Machine-learning estimates, not calculations

ML-predicted r²SCAN+rVV10 predicts that R-3c LaCuO3(01-12) on C2/m AlNbO4(20-1) (remark: this method failed a lab check: work of separation) has an interfacial work of separation of 1.16 J m-2. ML-predicted r²SCAN+rVV10 predicts that cubic BAs(100) with a face-centered cubic Ni(100) overlayer (remark: this method failed a lab check: work of separation) has an interfacial work of separation of 4.01 J m-2. ML-predicted r²SCAN+rVV10 predicts that Imm2 Cu2GeTe3(010) on Pm-3n V3Sb(110) has an interfacial work of separation of 3.25 J m-2. ML-predicted r²SCAN+rVV10 predicts that R-3m LiPb(11-20) on P-3m1 MgBe2N2(10-11) (remark: this method failed a lab check: work of separation) has an interfacial work of separation of 0.47 J m-2.